Provenance: each value below was estimated by a machine-learned model emulating the named method, and none was calculated or measured. Some random noise has been added.

For the Ag interstitial at the interface of Si(110) with an overlayer of NbGe2 (CrSi2 type) (remark: an idealized interface), the minimum segregation energy (interface minus semiconductor interior, at the most favourable site) at the surrogate r2SCAN level of theory is -2.2 eV.
We report the surrogate r2SCAN segregation energy for a single Al atom replacing Si at the junction of YIn3 (relaxed from COD 1539399) and Si(001) (remark: an idealized interface) as -1.1 eV.
The segregation energy (dopant energy at the best interface site minus that inside the semiconductor) that surrogate r2SCAN assigns to an interface between Yb and Si(110) containing an extra Nb atom between lattice sites (remark: an idealized interface) is -1.1 eV.
The surrogate r2SCAN value of the minimum segregation energy (interface minus semiconductor interior, at the most favourable site) for C at an interstitial site sitting between the YSe film and the Si(001) surface (remark: an idealized interface) is about -2.0 eV.
Note on an extra Li atom between lattice sites where V2C (relaxed from COD 1533881) meets Si(001) (remark: an idealized interface): dopant segregation energy with surrogate r2SCAN is -0.6 eV.
Using surrogate r2SCAN, we find that the minimum segregation energy (interface minus semiconductor interior, at the most favourable site) for a single Sn atom replacing Si placed at the Cu2As-on-Si(001) interface (remark: an idealized interface) is 0.0 eV.
At the surrogate r2SCAN level, the interface segregation energy (referenced to the dopant inside the semiconductor, negative if the best interface site attracts it) for one Ta atom in an interstitial position located at the Si(111)/Zr2Si boundary (remark: an idealized interface) is -2.4 eV.
